Calculated results with some random noise added

approximate HSE06 gives the O vacancy paired with the O vacancy in sapphire (Al2O3) a position of the +4/+2 level above the VBM of 2.75 eV.